Estimates, from a fitted model

# ML-estimated compression modulus [GPa]; ML-estimated formation enthalpy [eV per atom]; ML-estimated T_m [K]; ML-estimated Debye temperature θ_D [K]; ML-estimated thermal conductivity [W/m·K]
Mo3Sb5.37Te1.63, 111, -0.17, 1500, 285, 4.1
lanthanum iridium oxide (La2Ir2O7), 179, -2.3, 1800, 391, 3.2
Cu2Ge, 122, -0.03, 940, 317, 58
barium cobalt nitride (Ba5Co2N4), 45.3, -0.66, 1200, 201, 1.2
rubidium bismuth chloride (Rb3Bi2Cl9) (space group Pnma), 15.6, -1.6, 820, 156, 0.36
Nd6Cu5Sn2Ir6S28, 80, -1.1, 1400, 288, 1.4
Cs5Li3O2, 6.8, -0.76, 590, 99.4, 3.5
Cs3Rb3Sr3CrF15, 35.0, -3.4, 1200, 246, 0.76
SAs3, 21.3, -0.09, 670, 206, 2.7
Na3V2(PS4)2F3, 26.4, -1.4, 900, 269, 1.5
Dy5TaGa4V, 81, -0.52, 1600, 267, 1.7
ScAsO4, 175, -2.6, 1700, 584, 9
Ba0.92Ni4Sb8.1Sn3.9, 80, -0.32, 1100, 263, 14
EuAuAl intermetallic, 62, -0.72, 1300, 197, 12
Bi0.7Sb1.3S3, 32.3, -0.30, 890, 204, 0.8
K2Mg2C6S6Cl6O3, 11.0, -0.9, 490, 186, 1.2
calcium mercury oxide (CaHgO2), 72, -2.0, 1600, 229, 6.2
La2SeI, 53, -1.8, 1700, 187, 14
tantalum niobium nitride (Ta0.9Nb0.1N0.927), 343, -1.2, 3000, 489, 39
manganese molybdenum germanide (Mn2Mo3Ge), 189, -0.15, 1800, 414, 10
NdFeAsO0.9F0.1 (space group P4/nmm), 96, -1.9, 1800, 316, 3.2
Tb0.96Ce0.04 intermetallic, 39.3, -0.05, 1500, 166, 7.0
Cs5IO6 (space group R-3c), 32.1, -1.4, 960, 165, 0.65
In0.5282As0.0108Nb3Te4, 74, -0.53, 1600, 209, 1.5